# Values estimated by a neural network for real and hypothetical materials (not calculations)

1. (10-12) Li2TiN2 surface [P-3m1, No. 164]: ML-DFT (r2SCAN) ionisation energy 3.3 eV
2. (221) Cu2Be2GeO5 surface [Cmc21, No. 36]: ML-DFT (r2SCAN) ionisation energy 4.9 eV
3. (110) Li2AuGaSb2 surface [I-42d, No. 122]: ML-DFT (r2SCAN) ionisation energy 4.0 eV
4. TlCaGaO4 [R3m], (11-20) surface: ML-DFT (r2SCAN) ionisation energy 5.7 eV
5. SrAlO(BO3) [Ccc2, No. 37], (010) face: ML-DFT (r2SCAN) ionisation energy 5.9 eV
6. Ca4Nb2O9 [P-3c1], (0001) surface: ML-DFT (r2SCAN) ionisation energy 3.7 eV
7. (010) BiCrMoO6 surface [Pna21, No. 33]: ML-r2SCAN+U ionisation energy 6.0 eV
8. (111) Tl2SCl4 surface [P4/mmm, No. 123]: ML-DFT (r2SCAN) ionisation energy 6.2 eV